Learned estimates of DFT results (not calculations):

ML-DFT-r2SCAN run on a-Al2O3 with a Cr3Ag overlayer (remark: a learned potential made the glass) finished: unrelaxed work of separation = 0.92 J/m2
ML-r2SCAN+rVV10 with HSE06 band edges run on bcc sodium (110) contact on orthorhombic potassium peroxide (010) (remark: this method failed a lab check) finished: barrier height ΦBn = 1.65 eV
ML-DD-RSH-CAM run on tetragonal yttrium niobate (No. 88), interstitial H (H_i) (remark: further charges may be stable) finished: trap level Et − Ev (0/1+) = 4.74 eV
ML-r2SCAN with HSE06 band edges run on Sc5Si3 on Si(110), with segregated C (remark: this method failed a lab check) finished: barrier height ΦBn = 0.27 eV
ML-r2SCAN+rVV10 with HSE06 band edges run on cadmium (0001) deposited on potassium bromide (001) (rock salt structure) finished: barrier height ΦBn = 2.37 eV
ML-DFT-r2SCAN run on hexagonal AgB6Cl6S6Ti12 (10-10) surface (No. 189) finished: OOH adsorption energy (r2SCAN) = 2.60 eV
ML-DFT-r2SCAN run on monoclinic Ca2Mg3S9Se2Zn6 (No. 9) finished: effective mass (holes) = 1.53 m0
ML-DFT-r2SCAN run on a-HfO2 with a crystalline HfPdN2 overlayer (remark: a learned potential made the glass; this method failed a lab check) finished: effective metal work function = 4.16 eV
ML-DFT-r2SCAN run on orthorhombic Ca2N2Zn (101) surface (No. 25), from the bulk band edges finished: E_vac − E_VBM = 2.39 eV
an ML model of the study of a defect (r2SCAN, against HSE06's band edges) run on monoclinic Ba5Ge2N6 (No. 15), In dopant on a Ge site (In_Ge) (remark: further charges may be stable) finished: formation energy of the defect with the Fermi level at mid-gap, under growth conditions that favour it = 1.48 eV
ML-r2SCAN+D3 run on amorphous Ge25Te67Se8 (remark: a learned potential made the glass) finished: energy of formation = 0.05 eV atom⁻¹
ML-HSE06 + spin-orbit coupling run on Al0.9375Ga0.0625As/Al0.5625Ga0.4375As0.6875P0.3125 on GaAs(110) (remark: this method failed a lab check) finished: band offset CBM(Al0.5625Ga0.4375As0.6875P0.3125) − CBM(Al0.9375Ga0.0625As) = 0.11 eV
ML-HSE06 + spin-orbit coupling run on junction between In0.5625Al0.4375As0.0625P0.9375 and In0.625Al0.25Ga0.125P on Al0.9375Ga0.0625As(001) (remark: this method failed a lab check) finished: band offset VBM(In0.5625Al0.4375As0.0625P0.9375) − VBM(In0.625Al0.25Ga0.125P) = -0.07 eV
ML-r2SCAN+rVV10 run on non-crystalline 48SiO2–45MgO–7HfO2 (mol%) (remark: a learned potential made the glass) finished: formation energy E_f = -3.05 eV atom⁻¹
ML-DFT-r2SCAN run on hexagonal CsH4LiMg (No. 190) finished: effective mass (holes) = 1.65 m0
ML-HSE06 + spin-orbit coupling run on junction between GaSb0.375As0.625 and Cd0.5Zn0.5Se on GaAs(001) (remark: this method failed a lab check) finished: band offset VBM(GaAs0.625Sb0.375) − VBM(Zn0.5Cd0.5Se) = 1.29 eV
ML-DFT-r2SCAN run on tetragonal AuCa5Zn4 (No. 123) finished: intraband plasma frequency = 5.63 eV
ML-r2SCAN with HSE06 band edges run on tetragonal As4Mg (No. 92), N dopant on an As site (N_As) (remark: further charges may be stable) finished: trap level Et − Ev (1-/0) = 1.40 eV
ML-DFT-r2SCAN run on tetragonal RhTi5 (No. 87) finished: intraband plasma frequency = 2.94 eV
ML-HSE06 on a learned potential's paths run on SrZrWO6 (P-31c), Sr migration by the vacancy mechanism, charge: 2, path: the easiest finished: migration barrier = 2.23 eV
ML-DFT-r2SCAN run on BeV3P4 (Cmce) finished: intraband plasma frequency = 2.12 eV
ML-r2SCAN with HSE06 band edges run on BaIn2O4 (P21/m), Br on O's site, in the growth that favours it most (remark: further charges may be stable) finished: ΔHf (EF = E_VBM + Eg/2) = 1.21 eV
ML-r2SCAN+rVV10 run on MgI2·2H2O (C2/m) finished: estimated VBM–CBM gap = 4.32 eV
ML-DFT-r2SCAN run on rhombohedral O8Sn2Ti3 (No. 166), temp. 300 K finished: isotopically pure lattice thermal conductivity = 3.9 W/mK